crystal & symmetry & functional & longitudinal elastic wave velocity (v_l) [km s⁻¹] \\
\hline
SrInPt2Zn2 & P-3m1 & ML-r²SCAN & 3.52 \\
anti-Th3P4-type Gd4Sb3 & - & ML-r2SCAN+rVV10 & 3.74 \\
monoclinic CuPtO4 & C2/c & ML-r2SCAN+rVV10 & 4.14 \\
Mg6IrNi2 & Pmm2 & ML-r²SCAN & 4.80 \\
rhombohedral Zr2NiCo3 & R-3m & ML-r²SCAN & 5.48 \\
Ba3Sr4Ca5 & P-1 & ML-r²SCAN & 2.84 \\
monoclinic Sb2Cr2O11 & P2_1/c & ML-r²SCAN & 4.24 \\
AgLuCl4 & Pbcn & ML-r2SCAN+rVV10 & 2.95 \\
rhombohedral barium hexafluorostannate & R-3m & ML-r²SCAN & 4.14 \\
tetragonal Ni2TaPt & I-4m2 & ML-r²SCAN & 5.07 \\
orthorhombic TiPtSiAl & Pmmm & ML-r²SCAN & 5.67 \\
Zr14Mn7N20 & Imm2 & ML-r²SCAN & 7.64 \\